A fitted model's guesses for possibly hypothetical materials (not first-principles results):

crystal, space group, theory, result
Sn3Se5, P31m, ML-r²SCAN+rVV10, DOS(E_F) 0.255 per eV per atom
Ba6GaSi2Sn9Ir6, Cm, ML-DFT-r2SCAN, Young's modulus of elasticity 79 GPa